Surrogate-model predictions

Task: estimate the surrogate r2SCAN+rVV10 result for cubic ErSb(100) on cubic Si(100) (remark: this method failed a lab check: work of separation).
Answer: ideal work of separation 1.33 J m-2

Task: estimate the surrogate r2SCAN+rVV10 result for L12 HfIr3(110) on rhombohedral RbErS2(0001) (remark: this method failed a lab check: work of separation).
Answer: ideal work of separation 0.45 J m-2